Estimates, from a fitted model

Columns: ML-estimated hardness [GPa]; ML-estimated formation energy [eV per atom]; ML-estimated Debye temperature θ_D [K]; ML-estimated volume per atom [Å³]
Cd3Se5Sn2: 1.1 -0.53 186 25.9
Be2Pt: 9 -0.57 404 10.27
V4SiMo2Se12: 4.1 -0.79 262 20.2
Mg2.99Y0.01Sb1.82Bi0.18: 0.62 -0.48 217 26.4
Ta0.68GaNi0.32: 9 -0.38 372 14.71
Sn0.01Al0.0232B0.2668Sb1.7Te3: 0.79 -0.12 159 31.0
AlCo3: 3.1 -0.25 418 11.65
Al0.9Ga0.1BO3: 15 -3.0 909 8.34
YS1.75Al0.25: 4.5 -2.2 324 21.9
Mg2NaSi2 [I4/mmm, tetragonal]: 3.6 -0.14 423 21.4
CoLuSi2: 7.2 -0.70 369 15.47
C2Hf3Ir: 11 -1.0 379 14.26
CuPt4Ti: 4.3 -0.56 288 14.64
Si2CS [P63/mmc]: 9 -0.44 457 15.37
Sr0.4La0.6: 0.73 -0.05 143 44.7
BeCuPrS3 [Pnma, orthorhombic]: 3.7 -1.5 342 18.34
Li2P2S6Sn: 1.5 -0.71 241 21.2
Nb8Pd: 4.4 -0.10 295 17.60
W0.9S0.1O0.94: 13 -1.3 328 12.68
AgBi: 0.73 0.03 120 24.7
Ir0.522Ga0.058Rh0.36Se2: 4.3 -0.47 255 19.02
CeHg3 [P63/mmc, hexagonal]: 1.4 -0.43 136 24.3
ZrAl12: 3.5 -0.18 451 17.30
PdRu: 1.5 0.07 406 14.10